GeSnO3 in R3c, Sb substituting for Sn, in the growth that favours it most by ML-r2SCAN with HSE06 band edges (remark: further charges may be stable) → formation energy for EF in the middle of the band gap 0.82 eV
Ga4SnSb2Se in I-42m, antisite Sb on the Se sublattice, in the growth that favours it most by ML-r2SCAN+rVV10 with HSE06 band edges (remark: further charges may be stable) → formation energy for EF in the middle of the band gap 0.08 eV